Estimates from a network trained on simulations for known or invented materials:

Ag2ZnSiTe2S2 (space group Fmm2) by ML-r2SCAN+rVV10 -> electron effective mass 0.191 m_e
cesium osmium oxide Cs4OsO4 (space group I4/m) by ML-hybrid DFT (HSE06) -> predicted E_gap 2.14 eV
intermetallic Ti2Al3 (space group Fdd2) by ML-DFT (r2SCAN) -> heat of formation -0.41 eV/atom
potassium indium arsenide K3InAs2 (space group Ibam), H interstitial by an ML model of the study of a defect (r2SCAN+rVV10, against HSE06's band edges) (remark: further charges may be stable) -> defect formation energy at mid-gap under the most favorable growth conditions 0.92 eV